Q: What does ML-DFT (r2SCAN) give for YTi₂Ni₄Ge₄ (#71)?
A: The average interband ε₂ between 800 and 2500 nm is 26.4.